Wherever a method is named below, the value is a machine-learned estimate of what it would give, not a calculation or measurement. Some random noise has been added.

The ML-predicted HSE06 value of the total binding energy (neutral cluster relative to all its separate neutral parts, positive if bound) for a vacancy decorated with one C and one Zn on adjacent substitutional sites in Si is 2.3 eV.
With ML-predicted HSE06, the pair dissociation energy (energy needed to split the neutral pair into isolated neutral defects) for Zn on the Si sublattice paired with Sc substituting for Si at nearest-neighbour distance in Si is about 1.5 eV.
The short answer is that the ML-predicted HSE06 neutral binding energy (referenced to the two isolated neutral defects, positive if pairing is favoured) for the In_Ge substitutional defect paired with substitutional Bi at nearest-neighbour distance in germanium is 1.43 eV.
If you need the total vacancy-dopant binding energy for a vacancy whose nearest neighbours include one Zn and one Sn in Ge (Fd-3m) (remark: all defects neutral), ML-predicted HSE06 gives 1.5 eV.
With the ML-predicted HSE06 functional, the defect-pair binding energy for La at a site normally held by Ge next to a single Au atom replacing Si in SiGe (F-43m) (remark: all defects neutral) works out to 1.4 eV.
